Estimates, from a fitted model

# ML-estimated coefficient of thermal conductivity [W/m·K]; ML-estimated volume per atom [Å³]; ML-estimated T_m [K]; ML-estimated formation energy [eV atom⁻¹]
P-3 GaGeB3 = 15.5 11.58 1240 -0.02
As₆CaH₁₆N₄O₁₈ (P31c, trigonal) = 1.31 10.92 576 -1.1
K9Be3AlSb6 = 1.18 33.9 946 -0.47
F₇LiSnZr (Pmna, orthorhombic) = 1.02 13.68 836 -3.3
La₀.₂₅Ce₁.₇₅C₃.₀₂₅ = 3.21 15.98 2018 -0.37
Ga₉Hf₄ = 19.3 17.36 1487 -0.49
Ga₂GeMgS₆ = 1.82 21.9 1195 -1.0
Ia-3d Ca2.97Al2Si3Fe0.03H0.28O12 = 6.3 10.32 1936 -3.4
FeSbTe₃ = 1.26 27.7 895 -0.14
Cd₀.₇Mn₀.₃Te = 1.74 32.9 1170 -0.50
BiEu₃S₅Tl = 0.88 26.6 1488 -1.6
Mg₂P₂Yb = 4.12 21.3 1815 -1.1
InNi₂Se₂ = 14.3 18.25 1095 -0.40
Er₃NbS₇ (Fm3̄m, cubic) = 0.87 20.5 1784 -1.9
LiSmSe2 = 1.93 24.0 1648 -1.9
AsCdPSn = 4.52 26.3 984 -0.17
BaLu₂S₆Sn = 1.10 23.8 1570 -1.8
AgBrCl₄Zn₂ = 0.58 26.3 558 -1.2
K₂O₁₃Zr₆ = 3.04 13.77 2274 -3.5
CrSb₂Se₄ = 0.96 24.6 968 -0.40
CoNiSe₆Y₂ (Pnma, orthorhombic) = 1.27 20.8 1291 -1.2
WSe3 = 4.99 23.1 1077 -0.35
I₄Se = 0.62 40.2 382 0.03
Al₂Ge₃Mg₃O₁₂ = 4.30 9.87 1897 -2.7